Machine-learning estimates, not calculations

formula  symmetry  system  method  result
silicon  -  complex of an extra, interstitial Cr atom and a N interstitial  ML-estimated HSE06  binding energy (positive if they attract) (between neutral defects) 2.17 eV
monoclinic HfO2  P21/c, No. 14  defect pair of vanadium at an interstitial site and N at an interstitial site  ML-predicted HSE  binding energy (N(i)′′′ + vanadium(i)^{•} -> (N(i)-vanadium(i))′′, positive means attraction) 1.56 eV